Machine-learning estimates, not calculations

trigonal TiTe2(0001)/trigonal PtSe2(0001) interface / ML-r²SCAN+rVV10 / work of separation: 0.4 J/m2
Pmmn Cu3Al(100) on P3112 V6C5(0001) / ML-r²SCAN+rVV10 / work of separation: 3.9 J/m2